Predictions of a model fitted to DFT

We ran ML-r2SCAN+U shifted to the HSE06 gap on triclinic NiAl$_{2}$O$_{5}$ in P-1, #2 and found that its maximum theoretical PV efficiency for a 0.5-micrometer-thick absorber (direct absorption only) is 11.1 %.